At the ML-r2SCAN level, trigonal Pb2Al2Hf8N5 (#164) shows a predicted bandgap of 0.00 eV.